Machine-learning estimates, not calculations

At the ML-predicted HSE06 level, Cl substituting for C paired with a S atom occupying a C site in diamond shows a charge-neutral pair binding energy of 4.03 eV.
At the ML-estimated HSE06 level, the P_Si-C_i complex in silicon shows a binding energy (positive if they attract) (P_Si(+1) + C_i(-1) + e⁻ → P_Si–C_i(-1)) of 1.11 eV.
At the ML-predicted HSE06 level, Ge on Ga's site next to interstitial Co in wurtzite GaN (space group P63mc) (remark: shallow levels aren't counted) shows a charge transition level (+3/+2) below the conduction band minimum of 2.45 eV.
According to ML-predicted HSE06, S on C's site next to S on C's site in 4H-SiC has a binding energy of the +4 complex of -1.84 eV.
According to ML-predicted r2SCAN, Cu on interstitial sites in the 0 charge state in CaF2 (space group Fm-3m) (fluorite-type) has a migration barrier of 0.98 eV.
According to estimated HSE06, C in interstitial configuration with charge +2 in SiGe (space group F-43m) (ordered zinc-blende) has a migration barrier of 0.89 eV.
At the ML-estimated HSE06 level, Ga on Sc's site next to interstitial Li in cubic Sc2O3 (space group Ia-3) (remark: shallow levels aren't counted) shows a ε(+2/+1) referenced to the valence band edge of 0.19 eV.
According to ML-predicted HSE06, the As_O-B_Al complex in theta-Al2O3 (space group C2/m) has a binding energy (attraction positive) for As_O(+3) + B_Al(0) → As_O–B_Al(+3) of 2.12 eV.